Machine-learning estimates for materials that may not exist (not first-principles results)

We ran ML-r2SCAN on Mn2CeO3Cl2 (I4/m) and found that its electron effective mass along the c axis is 18.3 m0.
We ran ML-r2SCAN+rVV10 on K2Ca6Pa2As3P5 (R-3m) and found that its estimated direct band gap with SOC is 1.13 eV.